# ML estimates for possibly hypothetical materials (not first-principles results)

RbNi2As2 (space group I4/mmm) by ML-r2SCAN => E_f -0.4 eV per atom
amorphous Sb59Al41 oxynitride with 21% N by ML-r2SCAN (remark: a learned potential made the glass) => predicted bandgap with tail states 2.3 eV
In0.125Al0.875P/In0.0625Al0.6875Ga0.25As on GaAs(110) by ML-HSE06 + spin-orbit coupling (remark: this method failed a lab check) => conduction-band edge of In0.0625Al0.6875Ga0.25As above that of In0.125Al0.875P 0.3 eV
Th3AsN3 (space group R3m), As and N on each other's sites, charge: 0 by ML-r2SCAN => energy required to interchange two atoms on nearby lattice sites 3.8 eV